Estimates, from a fitted model

For each compound: ML-estimated enthalpy of formation from the elements [eV/atom]; ML-estimated elastic modulus [GPa]; ML-estimated melting point [kelvin]
CaH8Au8: 0.09 47.3 650
FeSb (iron monoantimonide) (P63/mmc, #194): -0.08 143 1300
CsIBr2 (cesium dibromoiodate(I)): -1.2 12.5 570
WNiSe4: -0.41 73 1100
MoTa2O8: -2.6 158 1700
KPC: -0.03 18.9 670
MnSbSn2: -0.11 64 780
WF3 (tungsten(III) fluoride): -2.3 49.2 980